Output of a DFT surrogate for real and hypothetical materials (not calculations)

ML-r²SCAN predicts that Nb3Se4 on AlGaN2(10-10) has an interface energy of 1.73 J/m².
ML-r²SCAN predicts that a film of ReB2 on O-terminated diamond(110) has an interface energy of -0.17 J/m².
ML-r²SCAN predicts that a film of LaPd3 on AlGaAs2(001) has an interface energy of 0.11 J/m².
ML-r²SCAN gives a film of PdSn on AlP(001) an interface energy of 1.03 J/m².
ML-r²SCAN gives a film of ZrPt3 on InAlAs2(001) an interface energy of 0.88 J/m².
ML-r²SCAN gives a film of IrSi on AlAs(001) an interface energy of 1.36 J/m².
ML-r²SCAN predicts that a film of PtBi on GaN(0001) has an interface energy of 1.46 J/m².
ML-r²SCAN gives a film of ScNiSi on Ga2AsSb(001) an interface energy of 0.41 J/m².
ML-r²SCAN predicts that a film of Zr5Pb3 on c-BN(001) has an interface energy of 2.91 J/m².
ML-r²SCAN predicts that a film of Er2Pt on AlGaAs2(001) has an interface energy of -0.78 J/m².
ML-r²SCAN gives a film of NbPt2 on β-Ga2O3(010) an interface energy of 1.58 J/m².
ML-r²SCAN predicts that a film of Ni2B on F-terminated diamond(111) has an interface energy of -3.17 J/m².
ML-r²SCAN predicts that a film of VAu2 on c-BN(001) has an interface energy of 3.78 J/m².
ML-r²SCAN predicts that a film of TiAl3 on CdZnTe2(001) has an interface energy of 0.97 J/m².
ML-r²SCAN gives a film of IrGa on α-Ga2O3(11-20) an interface energy of 0.98 J/m².
ML-r²SCAN predicts that a film of Nb3Au2 on GaN(0001) has an interface energy of 1.06 J/m².
ML-r²SCAN gives a film of LaZn on ZnO(000-1) an interface energy of -3.80 J/m².
ML-r²SCAN predicts that ZrGa on AlGaN2(10-10) has an interface energy of 0.98 J/m².
ML-r²SCAN gives a film of WN on BeTe(001) an interface energy of -1.16 J/m².
ML-r²SCAN predicts that a film of Sc3Si5 on In2AsP(110) has an interface energy of 0.14 J/m².
ML-r²SCAN predicts that Pt2Si on ZnSe(110) has an interface energy of 1.25 J/m².
ML-r²SCAN predicts that a film of TaGe2 on BAs(110) has an interface energy of 1.49 J/m².
ML-r²SCAN gives YNi3 on SiGe(110) an interface energy of -0.37 J/m².
ML-r²SCAN predicts that YS on Si(111), with segregated Se has an interface energy of 0.07 J/m².